Throughout this document, values are a machine-learned model's estimates of what the named functional would produce, not calculations or measurements. Some random noise has been added.

Entry for Sn(100) in contact with polar orthorhombic hafnia-type ZrO2(210) across an interface containing an amount of Cl equivalent to 0.83 ML (remark: this method failed a lab check: a work of adhesion's change between two substrates): estimated r2SCAN+rVV10 interfacial work of separation = 0.73 J/m².
The estimated r2SCAN interfacial work of separation (both surfaces relaxed, impurity retained by the one that binds it more strongly) for the Pt(111)-on-SrMoO4(001) (scheelite structure) interface carrying Mn at a coverage of 0.92 ML (remark: not checked against measurements) is 1.5 J/m².
At the estimated r2SCAN level, the relaxed separation work (lower of the values for leaving the impurity on the film or on the substrate) for Au(001) on rhombohedral trifluoride-type AlF3(01-12) with an amount of B equivalent to 1/2 ML between them (remark: not checked against measurements) is 0.32 J/m².
The estimated r2SCAN+rVV10 value of the interfacial work of separation for Rh(111)/Ga2O3(100) (β-gallia structure) with 9.5 Cl atoms per square nanometre between film and substrate (remark: this method failed a lab check: a work of adhesion's change between two substrates) is 0.47 J/m².
With estimated r2SCAN+rVV10, the separation energy per unit area (after relaxation, impurity kept on the side that minimizes the energy) for Ir(001)/zircon-type YVO4(100) with Al at 0.17 monolayer coverage between film and substrate (remark: this method failed a lab check: a work of adhesion's change between two substrates) is about 1.3 J/m2.
For the Li(110)/Mo2C(111) (ζ-Fe2N structure) junction incorporating Cl at 0.92 monolayer coverage (remark: not checked against measurements), the estimated r2SCAN relaxed work of separation (impurity left on the energetically preferred surface) is about 0.7 J/m2.
Estimated r2SCAN puts the work of separation after relaxation for an interface holding Si at a coverage of 0.31 ML between NiAl(110) and antifluorite-type Li2O(110) (remark: not checked against measurements) at 1.25 J/m2.
Estimated r2SCAN+rVV10 predicts the work of separation (relaxed separated slabs minus the joined interface, per unit area, with the impurity on its preferred side) for the In(101)/MoN(0001) (δ-MoN structure) junction incorporating H at a coverage of 0.92 ML (remark: this method has passed no lab check, and failed one on pairs that react) to be 0.8 J/m².
In this work, the relaxed separation work (lower of the values for leaving the impurity on the film or on the substrate) for the Ir(001)/rutile-type RuO2(110) stack with 7.7e14 C atoms per square centimetre between the layers (remark: not checked against measurements) at the estimated r2SCAN level is 1.6 J/m2.
Within estimated r2SCAN+rVV10, the relaxed work of adhesion for a layer of Au(001) on a substrate of Ru-ended caesium chloride-type RuSi(111) with B at an areal density of 2.6 nm^-2 sandwiched between them (remark: this method has passed no lab check, and failed one on pairs that react) comes to 2.73 J/m².
For the work of separation after relaxation of the Ag(001)/V-ended cubic perovskite-type SrVO3(001) boundary decorated with 4.1e14 atoms/cm² of H (remark: this method has passed no lab check, and failed one on pairs that react), estimated r2SCAN+rVV10 yields 1.0 J/m².
In estimated r2SCAN, the impurity-modified work of separation associated with the Sr(001)/Zr-ended aluminium diboride-type ZrB2(0001) boundary decorated with B at 2.00 monolayer coverage (remark: not checked against measurements) is 2.5 J/m2.
Density functional theory with estimated r2SCAN+rVV10 puts the interfacial work of separation (both surfaces relaxed, impurity retained by the one that binds it more strongly) for Na(110) in contact with baddeleyite-type ZrO2(111) across an interface containing a sheet density of 1.3e15 Mg atoms per cm² (remark: this method failed a lab check: a work of adhesion's change between two substrates) at about 0.8 J/m2.
Estimated interfacial work of separation (both surfaces relaxed, impurity retained by the one that binds it more strongly) for Ag(111) bonded to ZrN(001) (rock salt structure) with Mn at an areal density of 9.5 nm^-2 in between (remark: this method has passed no lab check, and failed one on pairs that react) (estimated r2SCAN+rVV10): 3.19 J/m2.
The table lists the estimated r2SCAN relaxed separation energy per unit area for the Rh(111)/PtCoO2(01-12) (delafossite structure) interface after the addition of 7.2 atoms of N per square nanometre (remark: not checked against measurements) as 1.1 J/m2.
The predicted relaxed film-substrate work of separation for Ru(0001) on B-ended aluminium diboride-type VB2(0001) with a sheet density of 9.3e14 Cl atoms per cm² between them (remark: this method has passed no lab check, and failed one on pairs that react), using estimated r2SCAN+rVV10, is 0.5 J/m².
Within the estimated r2SCAN approximation, the relaxed work of separation (cost per unit area of detaching the film, with the impurity on the more favourable face) for an interface holding H at 5.8 atoms per nm² between Ag(111) and rhombohedral MoB2-type MoB2(01-12) (remark: not checked against measurements) takes the value 0.9 J/m².
